Note: every value here is a machine-learned estimate of the named method's result; none was calculated or measured. Some random noise has been added.

In the case of B at a site normally held by Ge and one Li atom in an interstitial position in adjacent positions in the Ge lattice, the neutral complex binding energy from estimated HSE06 is 1.3 eV.
Q: What is the estimated HSE06 binding energy (energy released when two neutral defects form a neutral pair) for the first-neighbour pair formed by Pt at a site normally held by Si and Ni on the Si sublattice in SiGe, ordered as zinc blende (the real alloy is random)? A: 0.3 eV.
For a system consisting of a vacancy whose nearest neighbours include two Al and two Se in silicon (remark: all defects neutral), the estimated HSE06 overall binding energy is 7.14 eV.
Turning to the complex formed when a single H interstitial joins a cluster of three N substituted next to a vacancy in silicon, the estimated HSE06 sequential binding energy (energy with which the preformed neutral cluster holds one further neutral interstitial) amounts to about 3.1 eV.
The estimated HSE06 prediction for the stepwise interstitial binding energy of silicon containing a single Cr interstitial attached to a vacancy with three In on neighbouring lattice sites (remark: all defects neutral) is 1.5 eV.
Estimated HSE06 stepwise interstitial binding energy for the Zr interstitial trapped by the vacancy-centred Te3V cluster in Ge (remark: all defects neutral): 1.7 eV.
In the estimated HSE06 description of a vacant site bordered by three N and one Ga in substitutional positions in germanium, the total binding energy (neutral cluster relative to all its separate neutral parts, positive if bound) is 5.6 eV.
The estimated HSE06 data give the pair dissociation energy (energy needed to split the neutral pair into isolated neutral defects) for the nearest-neighbour configuration of a single Fe interstitial and a single Ba atom replacing Si in SiGe, ordered as zinc blende (the real alloy is random) as 2.05 eV.
